formula  space group  theory  remark  result
Lu18Al6P2N  R3m  ML-r2SCAN  -  phonon contribution to the Helmholtz free energy (T = 600 K) -191 meV atom⁻¹
Lu2O2(CO3)  P-1  ML-r²SCAN shifted to the HSE06 gap  -  birefringence Δn at long wavelengths 0.10
ZnBe2Te3  P3m1  ML-r²SCAN+rVV10  -  zero-point energy (ZPE) 41 meV atom⁻¹
CsNa2UCl6  R3  ML-r²SCAN+U shifted to the HSE06 gap  -  refractive index along the c axis at 589 nm 1.7
Ag(001) on a CaMoO4(001) substrate  -  ML-r²SCAN+rVV10  this method failed a lab check  Young's contact angle 127 °
NaTlSn2BiIr3  I4/mmm  ML-r2SCAN  -  13 component of the elastic stiffness tensor in Voigt notation 53 GPa
Ca6Zn3Ni8Ge9Rh4  Cm  ML-r2SCAN  -  ε2 at 1 eV excluding the intraband (Drude) term 34
K2CaAlB3H14  P3_121  ML-r²SCAN shifted to the HSE06 gap  -  predicted offset of the absorption onset above the band gap 0.24 eV